Surrogate-model predictions

{"formula": "bixbyite Y2O3", "case": "Cl_O–V_O pair in the +1 charge state", "xc": "ML-estimated HSE06", "activation energy for migration [eV]": 2.62}
{"formula": "HfZrO4", "sg": "Pc", "case": "one Si atom in place of a host O atom as a nearest neighbour of the N_O substitutional defect, an ordered alloy", "xc": "ML-estimated HSE06", "remark": "shallow levels aren't counted", "ε(+7/+5) − E_V [eV]": 0.92}
{"formula": "α-Al2O3", "case": "Ca_Al-S_O pair", "xc": "estimated HSE06", "defect-pair binding energy for Ca_Al(-1) + S_O(+1) → Ca_Al–S_O(0) [eV]": 1.06}
{"formula": "zinc-blende GaSb", "sg": "F-43m", "case": "Re_Ga-Si_Sb pair", "xc": "ML-predicted HSE06", "remark": "shallow levels aren't counted", "position of the 0/-1 level above the VBM [eV]": 0.54}
{"formula": "polar orthorhombic HfO2", "case": "Al occupying one Hf site as a nearest neighbour of the Sr_Hf substitutional defect", "xc": "ML-estimated HSE06", "stabilization energy of the pair in Al_Hf(-1) + Sr_Hf(-2) → Al_Hf–Sr_Hf(-3) [eV]": 0.11}
{"formula": "ZnS", "sg": "F-43m", "case": "Si migration by the vacancy mechanism, zinc-blende, on Zn's site, paired with a vacancy of Zn, charge 0", "xc": "surrogate HSE06", "energy barrier for diffusion (excluding formation) [eV]": 2.16}
{"formula": "wurtzite GaN", "case": "nearest-neighbour pair of an interstitial Fe atom and one Sn atom in place of a host Ga atom", "xc": "ML-estimated HSE06", "complex binding energy for total charge +2 [eV]": -0.59}
{"formula": "4H-SiC", "case": "vanadium incorporated on the silicon sublattice adjacent to a nickel interstitial defect", "xc": "surrogate HSE06 hybrid DFT", "remark": "shallow levels aren't counted", "(0/-1) thermodynamic transition level above the valence band edge [eV]": 2.03}
{"formula": "rutile SnO2", "case": "interstitial C atom in the first coordination shell of the Ta-on-Sn substitution", "xc": "estimated HSE06", "binding energy at E_F = the conduction band's bottom [eV]": 0.54}
{"formula": "low quartz (SiO2)", "case": "complex of Hf in place of one Si atom and a Te atom occupying an O site", "xc": "ML-HSE06", "remark": "shallow levels aren't counted", "+2/+1 thermodynamic level (from VBM) [eV]": 1.56}
{"formula": "β-Ga2O3", "case": "1NN complex of substitutional Mo on the Ga site with an interstitial Li atom", "xc": "ML-HSE06", "remark": "shallow levels aren't counted", "ε(+2/+1) above the valence band maximum [eV]": 2.72}
{"formula": "monoclinic ZrO2", "case": "Ca_Zr–V_Zr complex in the -6 charge state", "xc": "ML-predicted r2SCAN", "diffusion barrier [eV]": 2.49}
{"formula": "c-BN", "case": "nearest-neighbor pair of Ta at a B site and Mo on the B site", "xc": "ML-HSE06", "remark": "shallow levels aren't counted", "energy of the +1/0 transition above the valence band top [eV]": 4.02}
{"formula": "MgO", "case": "defect pair of a Mg vacancy defect and an interstitial vanadium atom", "xc": "surrogate HSE06", "binding energy (positive if bound) for Fermi energy at the valence band edge [eV]": 2.32}
{"formula": "CaF2", "sg": "Fm-3m", "case": "complex of substitutional Mg on the Ca sublattice and Na on the Ca site", "xc": "ML-estimated HSE06", "binding energy with pair and constituents neutral [eV]": 0.42}
{"formula": "Ru", "sg": "P63/mmc", "case": "Cu migration by the vacancy mechanism, hcp, on Ru's site, paired with a vacancy of Ru", "xc": "ML-estimated r2SCAN", "migration barrier [eV]": 2.08}
{"formula": "wurtzite ZnO", "sg": "P63mc", "case": "Sr_Zn-Be_i pair", "xc": "surrogate HSE06", "binding energy with the Fermi level at the valence band's top [eV]": 0.18}
{"formula": "rutile GeO2", "sg": "P42/mnm", "case": "first-neighbour pair formed by a single Na interstitial and interstitial Mn", "xc": "surrogate HSE06", "remark": "shallow levels aren't counted", "transition level above valence band (+4/+3) [eV]": 0.82}
{"formula": "zinc-blende GaAs", "case": "Ba_Ga-H_i pair", "xc": "estimated HSE06", "binding energy (positive if they attract) (between neutral defects) [eV]": 1.96}
{"formula": "wurtzite AlN", "case": "nearest-neighbor pair of interstitial O and C replacing a N atom", "xc": "ML-HSE06", "binding energy (positive if they attract) (between neutral defects) [eV]": 1.32}
{"formula": "bixbyite In2O3", "sg": "Ia-3", "case": "Al_In substitutional defect in the first coordination shell of Lu occupying one In site", "xc": "ML-estimated HSE06", "binding energy (positive if they attract) (Al_In(+1) + Lu_In(0) → Al_In–Lu_In(+1)) [eV]": 0.12}
{"formula": "zinc-blende AlAs", "sg": "F-43m", "case": "complex of Be in place of one Al atom and Cl in place of one As atom", "xc": "estimated HSE06", "remark": "shallow levels aren't counted", "0/-1 level, VBM-referenced [eV]": 1.75}
{"formula": "C", "sg": "Fd-3m", "case": "nearest-neighbour pair of a single B atom replacing C and substitutional Ga on the C site", "xc": "surrogate HSE06", "remark": "shallow levels aren't counted", "transition level above valence band (-1/-2) [eV]": 3.95}
{"formula": "TiSi2", "sg": "Fddd", "case": "Ru substituting Si and migrating via a Si vacancy, C54", "xc": "ML-r2SCAN", "energy barrier for diffusion (excluding formation) [eV]": 1.46}
{"formula": "ZrN", "case": "Nb(Zr) diffusing via V(Zr), rock-salt", "xc": "ML-predicted r2SCAN", "migration barrier [eV]": 4.38}
{"formula": "silicon", "case": "substitutional Ga on the Si site immediately neighbouring Cl on the Si sublattice", "xc": "ML-HSE06", "pair binding energy for a Fermi level at the valence band's top [eV]": 2.02}
{"formula": "cubic BAs", "sg": "F-43m", "case": "complex of nitrogen substituting for arsenic and substitutional rhenium on the boron sublattice", "xc": "estimated HSE06", "neutral binding energy [eV]": 1.45}
{"formula": "2H-WSe2", "sg": "P63/mmc", "case": "interstitial Cu beside Ba on the W site", "xc": "surrogate HSE06", "binding energy (positive if they attract) (Fermi level at the valence band's top) [eV]": 0.27}
{"formula": "rutile TiO2", "sg": "P42/mnm", "case": "Ta at a site normally held by Ti next to Ga substituting for Ti", "xc": "ML-HSE06", "equilibrium binding energy at the host's own trapped hole's level [eV]": 0.03}
{"formula": "β-Si3N4", "case": "nearest-neighbour pair of substitutional As on the N site and the Sn_Si substitutional defect", "xc": "surrogate HSE06", "remark": "shallow levels aren't counted", "0/-2 level, VBM-referenced [eV]": 3.98}
{"formula": "wurtzite BeO", "case": "complex of Li at a Be site and Si substituting for Be", "xc": "surrogate HSE06", "binding energy (positive if they attract) (Fermi level at the conduction band's bottom) [eV]": -1.22}
{"formula": "germanium", "case": "nearest-neighbor pair of zinc replacing a germanium atom and indium replacing a germanium atom", "xc": "ML-estimated HSE06", "remark": "shallow levels aren't counted", "E(-2/-3) − E_VBM [eV]": 0.61}